This document contains no calculations or measurements, only machine-learned estimates of what each named method would give. Some random noise has been added.

We consider Al(111) deposited over chromium at a dose of 7.6e14 cm^-2 on rutile-structured MgF2(110) (remark: this method failed a lab check: a work of adhesion's change between two substrates), for which the surrogate r2SCAN+rVV10 relaxed film-substrate work of separation is about 0.5 J/m^2.
The surrogate r2SCAN+rVV10 result for the film-substrate work of separation (including relaxation, with the impurity remaining on the surface where it is more stable) of Rh(111)/β-NaFeO2-structured LiGaO2(010) with fluorine at a coverage of 0.15 ML between film and substrate (remark: this method failed a lab check: a work of adhesion's change between two substrates) is about 1.5 J/m^2.
For the relaxed separation energy per unit area for a film of Sn(100) on β-YF3-structured YF3(010) with 9.9e14 atoms/cm² of oxygen at the interface (remark: not checked against measurements), the surrogate r2SCAN meta-GGA value is 0.53 J/m^2.
Question: For CuPd(110) deposited over aluminum at an areal density of 5.8 nm^-2 on spinel-structured ZnGa2O4(001) (remark: this method failed a lab check: a work of adhesion's change between two substrates), what is the relaxed work of separation (impurity left on the energetically preferred surface) in surrogate r2SCAN+rVV10? Answer: 2.3 J/m^2.
